A fitted model's guesses for real and hypothetical materials

[ML-r²SCAN] non-crystalline Si0.72La0.28O1.86 (remark: a learned potential made the glass): predicted gap with tail states = 4.53 eV
[ML-r²SCAN] non-crystalline Zr0.44Pb0.3Hf0.26O1.7 (remark: a learned potential made the glass): static dielectric constant = 22.4
[an ML model of a learned potential] non-crystalline Si0.63Ta0.27Ti0.1O2.135: density = 3.57 g/cm³
[ML-r²SCAN+rVV10 with HSE06 band edges] ZrI2 (space group P21/m), O on I's site, in the growth that favours it most (remark: further charges may be stable): formation energy with Fermi level in mid gap = 1.27 eV
[ML-r²SCAN] interface between PdTa and amorphous Al2O3 (remark: a learned potential made the glass; this method failed a lab check): effective work function = 4.27 eV
[ML-r²SCAN with HSE06 band edges] WC on Si(001), with segregated Mo (remark: this method failed a lab check): electron barrier = 0.49 eV
[ML-r²SCAN with HSE06 band edges] Cd2Ge2AsP3 (space group C2), P on As's site, in the growth that favours it most (remark: further charges may be stable): formation energy with Fermi level in mid gap = -0.08 eV
[ML-r²SCAN with HSE06 band edges] GdSi2 on AlSb(001) (remark: this method failed a lab check; 4f levels left out): electron barrier = 0.86 eV
[ML-r²SCAN with hybrid band edges] GaN covered by amorphous Hf0.9Zr0.1O1.71N0.19 (remark: a learned potential made the glass; this method failed a lab check): electron barrier = 1.52 eV
[ML-HSE] a-Ge22Sb9Se69 (remark: a learned potential made the glass): predicted gap without tail states = 2.26 eV
[ML-r²SCAN] Dy7Y7Bi3As3Se12 (space group Fdd2) (remark: 4f levels left out): predicted band gap = 0.37 eV
[ML-GGA-PBEsol] Ba3Tl6Cd8Pb (space group R3m), neutral missing Ba atom (V_{Ba}), Ba-rich: formation energy = 2.74 eV
[ML-r²SCAN] LaCo4Sb2 (space group P4_2/mnm): bulk modulus = 103 GPa
[ML-r²SCAN] SeO3 (space group C2/c): shear modulus = 10.5 GPa
[ML-HSE] HgPbP14 (space group Pnma), S at the P position (S_{P}) (remark: further charges may be stable): transition level above valence band (0/-1) = 1.61 eV
[ML-r²SCAN with HSE06 band edges] CsNbFe2O6 (space group Pmn21), Fe vacancy, in the growth that favours it most (remark: further charges may be stable): formation energy with Fermi level in mid gap = 2.65 eV
[ML-r²SCAN+rVV10] C(0001) [P6_3/mmc]/ErNiSb(100) [F-43m] interface (remark: this method failed a lab check): work of separation = 0.62 J/m²
[ML-r²SCAN] Sr2PdSn3 (space group R3), (0001) facet: work function = 2.64 eV
[ML-r²SCAN] CeNi2Sn2 (space group P4/nmm), (110) facet: work function = 3.95 eV
[ML-r²SCAN] Er10Si5Ir9Rh6 (space group R-3m): plasma frequency = 2.39 eV
[ML-r²SCAN+rVV10] ZnTeO3(Tl2O) bilayer (remark: this method failed a lab check): work of separation = 0.402 J/m²
[ML-RPBE] MgSn12Cd3 (space group Im-3m), (111) surface: adsorption energy of H by RPBE = 0.42 eV
[ML-r²SCAN] non-crystalline WZrOxNy (W:Zr = 81:19, O:N = 30:70) (remark: a learned potential made the glass): static dielectric constant = 21.6
[ML-r²SCAN] ScRuAl2 (space group Fm-3m), (110) facet: work function = 3.97 eV